Surrogate-model predictions

| Compound | Symmetry | System | Theory | Result |
|---|---|---|---|---|
| HfO2 | Pca21 | Ag on Hf's site next to Te on O's site | ML-estimated HSE06 hybrid DFT | E<sub>b</sub> (energy cost of separating the pair) for n-type limit, E<sub>F</sub> = E<sub>c</sub> 0.32 eV |
| 4H-SiC | - | As at the C position complexed with a missing C atom | surrogate HSE06 hybrid DFT | E<sub>b</sub> (energy cost of separating the pair) for (As<sub>C</sub>-V<sub>C</sub>) (q = -1) from As<sub>C</sub> (q = +1) + V<sub>C</sub> (q = -2) 2.11 eV |